Estimated by a model fitted to DFT

Formula, Case, Functional, Remark, Result
α-Al2O3, Mo replacing an Al atom next to a Ni_Al substitution, ML-predicted HSE06, shallow levels aren't counted, transition level above valence band (0/-1) 4.79 eV
zinc-blende ZnSe, Al_Zn-Si_Zn pair, surrogate HSE06, -, energy gain upon Al_Zn(+1) + Si_Zn(+2) → Al_Zn–Si_Zn(+3) -0.62 eV
c-BN, Se substituting for N next to a vacant B site, ML-HSE06, shallow levels aren't counted, thermodynamic charge transition level (+1/0) from the valence band 0.93 eV
bixbyite Y2O3, Ge_Y substitution next to P substituting for Y, ML-estimated HSE06, shallow levels aren't counted, E(-1/-3) − E_VBM 4.86 eV